However they are worded, all statements below give machine-learned estimates of the named method's results, not calculations or measurements. Some random noise has been added.

Surrogate r²SCAN puts the best-site segregation energy (interface minus semiconductor interior) for Cu at an interstitial site at the buried interface of Ti₀.₈Zr₀.₂O₂-covered Ge(100) (remark: an idealized interface; a learned potential made the glass) at -0.7 eV.
Estimated bulk-to-interface segregation energy for a single W interstitial in the interfacial region of Hf₂Ni/Ge(100) (remark: an idealized interface) (surrogate r²SCAN): about -3.3 eV.
Surrogate r²SCAN predicts the segregation energy for N at a site normally held by Si at the interface that Si(100) forms with YIn₃ (relaxed from COD 1539399) (remark: an idealized interface) to be about -2.7 eV.
We report the surrogate r²SCAN segregation energy (energy change on moving the dopant from inside the semiconductor to its most stable interface site) for the N interstitial at an interface site in the Pt₂Si/Si(111) stack (remark: an idealized interface) as -0.6 eV.
For the segregation energy (dopant energy at the best interface site minus that inside the semiconductor) for Ti₅Sn₃ on Si(111) with the Pt interstitial at the interface (remark: an idealized interface), the surrogate r²SCAN value is -3.5 eV.
The surrogate r²SCAN functional places the dopant segregation energy for one Ni atom in an interstitial position at the plane of contact between PdSi and Si(110) (remark: an idealized interface) at -1.79 eV.
Question: For the IrGa/Si(111) interface with Se at a site normally held by Si (remark: an idealized interface), what is the segregation energy (energy change on moving the dopant from inside the semiconductor to its most stable interface site) in surrogate r²SCAN? Answer: -1.9 eV.
Applied to the As-on-Si substitution at the junction of Lu (hcp) and Si(100) (remark: an idealized interface), surrogate r²SCAN gives the interfacial segregation energy as -1.3 eV.
The surrogate r²SCAN result for the minimum segregation energy (interface minus semiconductor interior, at the most favourable site) of a substitutional Se atom in the interfacial region of VN (rock salt)/Si(100) (remark: an idealized interface) is -2.7 eV.
For the Co interstitial where Yb (fcc) meets Si(100) (remark: an idealized interface), the segregation energy expected from surrogate r²SCAN is -1.5 eV.
The surrogate r²SCAN number for the interface segregation energy (referenced to the dopant inside the semiconductor, negative if the best interface site attracts it) of one Si atom in place of a host Ge atom at the interface of Er₅Si₃ on Ge(111) (remark: an idealized interface) is 0.2 eV.
The predicted dopant segregation energy for an interface between TaRh₃ and Si(100) containing an interstitial H atom (remark: an idealized interface), using surrogate r²SCAN, is -0.7 eV.
For interstitial O placed at the ScRh₃-on-Si(100) interface (remark: an idealized interface), the surrogate r²SCAN segregation energy is about -0.81 eV.
Note that the surrogate r²SCAN interface segregation energy (lowest-energy interface site minus semiconductor bulk site) for Zn occupying one Ge site where Ti meets Ge(110) (remark: an idealized interface) is -1.6 eV.
The interface segregation energy (lowest-energy interface site minus semiconductor bulk site) for a single Na interstitial placed at the Zn (hcp)-on-Si(110) interface (remark: an idealized interface), according to surrogate r²SCAN, is -1.31 eV.
In surrogate r²SCAN, the segregation energy (negative when the best interface site is more stable than a site inside the semiconductor) associated with interstitial Cr at the interface that Si(110) forms with HfN (remark: an idealized interface) is -2.65 eV.
